Surrogate-model predictions

I41/amd Mo2N(001) on Pnma SrZrO3(010)
functional: estimated r2SCAN+rVV10
remark: this method failed a lab check: work of separation
work of separation: 2.48 J/m2

CrB(111)/Co$_{2}$B(101) stack
functional: estimated r2SCAN+rVV10
work of separation: 6.44 J/m2

Pm-3m YZn(110) on P6/mmm YB2(10-11)
functional: estimated r2SCAN+rVV10
work of separation: 2.21 J/m2

MoP$_{2}$(111)/TaRu(111) stack
functional: estimated r2SCAN+rVV10
work of separation: 4.05 J/m2

Ir(111)/ScTe(10-10) stack
functional: estimated r2SCAN+rVV10
work of separation: 2.07 J/m2

TiAl$_{3}$(112)/CaMg$_{2}$As$_{2}$(0001) stack
functional: estimated r2SCAN+rVV10
remark: this method failed a lab check: work of separation
work of separation: 1.16 J/m2

TaN(11-20) [P-62m]/Ga(111) stack
functional: estimated r2SCAN+rVV10
work of separation: 1.71 J/m2

K(110)/TiSi$_{2}$(001) (C54 structure)
functional: estimated r2SCAN+rVV10
remark: this method has passed no lab check, and failed one on pairs that react
work of separation: 0.79 J/m2

Mo$_{2}$N(001)/Pd(100) stack
functional: estimated r2SCAN+rVV10
work of separation: 3.83 J/m2

Ta$_{2}$Si(101)/K$_{2}$MgH$_{4}$(001) stack
functional: estimated r2SCAN+rVV10
remark: this method failed a lab check: work of separation
work of separation: 0.87 J/m2

Nb$_{5}$B$_{6}$(010)/ZrRu(100) stack
functional: estimated r2SCAN+rVV10
work of separation: 6.7 J/m2

CuPd(110)/Pd-terminated PdCoO$_{2}$(0001) (delafossite structure)
functional: estimated r2SCAN+rVV10
remark: this method has passed no lab check, and failed one on pairs that react
work of separation: 4.18 J/m2

Co$_{2}$FeAl(111)/Ta(111) stack
functional: estimated r2SCAN+rVV10
work of separation: 5.23 J/m2

GaS(0001)/Li$_{3}$N(10-10) stack
functional: estimated r2SCAN+rVV10
work of separation: 0.37 J/m2

Pm-3m YbIn(110) on Pm-3m Ca3PN(110)
functional: estimated r2SCAN+rVV10
remark: this method failed a lab check: work of separation
work of separation: 1.11 J/m2

Rh(001) on Mo-ended Mo3Si(110) (A15 structure)
functional: estimated r2SCAN+rVV10
remark: this method has passed no lab check, and failed one on pairs that react
work of separation: 5.58 J/m2

Ta$_{2}$Ni(110)/Rh(100) stack
functional: estimated r2SCAN+rVV10
work of separation: 6.22 J/m2

Cd(0001)/HfSi$_{2}$(111) (C49 structure)
functional: estimated r2SCAN+rVV10
remark: this method has passed no lab check, and failed one on pairs that react
work of separation: 1.31 J/m2

HoRh(100)/trigonal La$_{2}$O$_{3}$(0001) stack
functional: estimated r2SCAN+rVV10
remark: this method failed a lab check: work of separation
work of separation: 1.59 J/m2

V(110)/TiSi$_{2}$(111) (C54 structure)
functional: estimated r2SCAN+rVV10
remark: this method has passed no lab check, and failed one on pairs that react
work of separation: 4.2 J/m2

V(100)/cubic CsPbBr$_{3}$(110) stack
functional: estimated r2SCAN+rVV10
remark: this method failed a lab check: work of separation
work of separation: 1.21 J/m2

NiAl(110) on Ta2C(0001) (anti-CdI2 structure)
functional: estimated r2SCAN+rVV10
remark: this method has passed no lab check, and failed one on pairs that react
work of separation: 4.5 J/m2

PbF$_{2}$(110)/Cs$_{2}$HgO$_{2}$(001) stack
functional: estimated r2SCAN+rVV10
work of separation: 0.24 J/m2

Cu$_{15}$Si$_{4}$(110)/bcc W(110) stack
functional: estimated r2SCAN+rVV10
work of separation: 4.22 J/m2